Surrogate-model predictions

cubic Y2O3, C on O's site next to Zn on Y's site by ML-HSE06 → binding energy (positive if they attract) (C_O(+4) + Zn_Y(-1) → C_O–Zn_Y(+3)) 3.5 eV
zinc-blende GaSb, Si on the Ga sublattice and Br substituting for Sb side by side by estimated HSE06 (remark: shallow levels aren't counted) → thermodynamic charge transition level (+3/+2) from the valence band 0.02 eV
monoclinic ZrO2, P substituting for Zr in the first coordination shell of the H interstitial by surrogate HSE06 → defect-pair binding energy for P_Zr(-3) + H_i(-1) → P_Zr–H_i(-4) 0.71 eV
4H-SiC, interstitial C atom directly beside interstitial Co by ML-HSE06 → pair binding energy for a Fermi level at the conduction band's bottom 2.04 eV
monoclinic HfO2 in P21/c, single C atom replacing Hf next to Lu occupying one Hf site by surrogate HSE06 → binding energy of the +1 complex 1 eV
InP, Ag in interstitial configuration with charge +2, zinc-blende by ML-estimated HSE06 → migration enthalpy 0.65 eV
wurtzite ZnO in P63mc, Zn at a site normally held by O and the N interstitial on neighbouring sites by ML-estimated HSE06 → reaction energy gain for Zn_O(+2) + N_i(-1) → Zn_O–N_i(+1) 2.53 eV
BeO in P63mc, As on interstitial sites in charge state -1, wurtzite by surrogate HSE06 → rate-limiting migration barrier 1.36 eV